These calculated values have been blurred a little, so none is exact

formula; space group; case; functional; remark; result
baddeleyite-type HfO₂; -; Cuᵢ-Ca_Hf pair; approximate HSE06 hybrid DFT; -; binding energy of the complex (positive if bound) for (Ca_Hf–Cuᵢ)⁺¹ from Ca_Hf⁻¹ + Cuᵢ⁺² 1.51 eV
GaP (gallium phosphide); -; O_P-Mg_Ga pair; approximate HSE06 hybrid DFT; -; binding energy of the complex (positive if bound) for (Mg_Ga–O_P)⁰ from Mg_Ga⁻¹ + O_P⁺¹ 1.44 eV
ZnO (zinc oxide); -; Va_Zn-Si_Zn pair; approximate HSE06 hybrid DFT; -; binding energy of the complex (positive if bound) for neutral pair from neutral constituents 5.15 eV
GaN (gallium nitride); -; Sc_Ga-O_N pair; approximate HSE06 hybrid DFT; -; binding energy of the complex (positive if bound) for (O_N–Sc_Ga)⁺¹ from O_N⁺¹ + Sc_Ga⁰ 0.08 eV
La₂O₃ (lanthanum oxide); #164; vacancy-assisted diffusion of substitutional nitrogen on oxygen sites, hexagonal, 1+ charge state; approximate r2SCAN meta-GGA; -; barrier to migration along the (0 0 1) plane 0.73 eV
diamond cubic Si; Fd-3m; Sb on Si's site next to Sb on Si's site; approximate HSE06 hybrid DFT; -; binding energy of the complex (positive if bound) for neutral pair from neutral constituents 0.13 eV
4H-SiC; P63mc; Si on C's site next to interstitial O; approximate HSE06 hybrid DFT; -; E(0/−2) - E_VBM 2.79 eV
cassiterite (SnO₂); -; Hᵢ-F_O pair; approximate HSE06 hybrid DFT; -; binding energy of the complex (positive if bound) for neutral pair from neutral constituents -0.26 eV
β-Ga₂O₃; #12; Hᵢ-Va_Ga pair; approximate HSE06 hybrid DFT; "the host may rearrange around v_Ga–H_i(+1); v_Ga–H_i can rearrange into a lower defect; v_Ga can rearrange into a lower defect"; binding energy of the complex (positive if bound) for (Va_Ga–Hᵢ)⁺¹ from Va_Ga⁰ + Hᵢ⁺¹ 1.64 eV
cubic In₂O₃; -; Si_In-Si_In pair; approximate HSE06 hybrid DFT; -; binding energy of the complex (positive if bound) for (Si_In–Si_In)⁺² from Si_In⁺¹ + Si_In⁺¹ 0.42 eV
rhombohedral LaAlO₃; -; Si_Al-N_O pair; approximate HSE06 hybrid DFT; -; binding energy of the complex (positive if bound) for (N_O–Si_Al)⁺¹ from N_O⁰ + Si_Al⁺¹ 0.45 eV
ordered Hf₀.₅Zr₀.₅O₂; #7; tantalum hopping between interstitial positions, ordered ferroelectric, 2+ charge state, unpaired electrons: 1; approximate r2SCAN meta-GGA; -; energy barrier for migration along [0 0 1] 2.97 eV
GaAs (gallium arsenide); -; Zn_Ga-Ga_As pair; approximate HSE06 hybrid DFT; -; E(+1/0) - E_VBM 0.23 eV
AlN (aluminum nitride); -; Ga_Al-C_N pair; approximate HSE06 hybrid DFT; -; binding energy of the complex (positive if bound) for Fermi level at the conduction band minimum 0.28 eV
2H-MoS₂; -; Va_Mo-F_S pair; approximate HSE06 hybrid DFT; -; binding energy of the complex (positive if bound) for (F_S–Va_Mo)⁻² from F_S⁰ + Va_Mo⁻² 2.28 eV
ordered Si₀.₅Ge₀.₅; #216; oxygen hopping between interstitial positions, ordered zinc-blende, neutral charge state; approximate r2SCAN meta-GGA; The final single points moved r2SCAN's barrier by -0.16 eV, so it depends on the k-points, or on which electronic state a run finds; migration barrier in all three dimensions 2.33 eV
alpha-quartz SiO₂; #154; Va_Si-Zr_Si pair; approximate HSE06 hybrid DFT; "a lower state of Zr_Si–v_Si(+1) may be missing; Zr_Si–v_Si can rearrange into a lower defect"; E(+1/0) - E_VBM 1 eV
alpha-Al₂O₃; #167; Hᵢ-Zr_Al pair; approximate HSE06 hybrid DFT; -; binding energy of the complex (positive if bound) for (Zr_Al–Hᵢ)⁻² from Zr_Al⁻¹ + Hᵢ⁻¹ 0.81 eV
Ge; -; N_Ge-B_Ge pair; approximate HSE06 hybrid DFT; -; binding energy of the complex (positive if bound) for (B_Ge–N_Ge)⁻³ from B_Ge⁻¹ + N_Ge⁻¹ + e⁻ -0.5 eV
InGaZnO₄ (indium gallium zinc oxide); #10; Fᵢ-F_O pair, ordered alloy; approximate HSE06 hybrid DFT; -; E(+1/0) - E_VBM 0.69 eV
baddeleyite (ZrO₂); -; N_O-C_O pair; approximate HSE06 hybrid DFT; a level of C_O–N_O may be missing; binding energy of the complex (positive if bound) for neutral pair from neutral constituents 3.32 eV
AlAs (aluminum arsenide); -; Va_Al-Si_Al pair; approximate HSE06 hybrid DFT; "Si_Al–v_Al can rearrange into a lower defect; v_Al can rearrange into a lower defect"; binding energy of the complex (positive if bound) for (Si_Al–Va_Al)⁻¹ from Si_Al⁺¹ + Va_Al⁻² 0.63 eV
TiC (titanium carbide); #225; vacancy-assisted diffusion of substitutional oxygen on carbon sites, rock-salt; approximate r2SCAN meta-GGA; -; migration barrier in all three dimensions 2.92 eV
GeO₂; #136; sulfur hopping between interstitial positions, rutile, neutral charge state; approximate HSE06 hybrid DFT; -; energy barrier for migration along [0 0 1] 0.93 eV
Al; Fm-3m; Nb migration by the vacancy mechanism, fcc, on Al's site, paired with a vacancy of Al; approximate r2SCAN meta-GGA; -; migration barrier in all three dimensions 2.09 eV
Si3N4; P63/m; Li migration by the interstitial mechanism, β-phase, charge +1; approximate r2SCAN meta-GGA; -; energy barrier for migration along [0 0 1] 0.05 eV
sinoite (Si₂N₂O); -; N_O-C_N pair; approximate HSE06 hybrid DFT; -; E(+1/0) - E_VBM 0.52 eV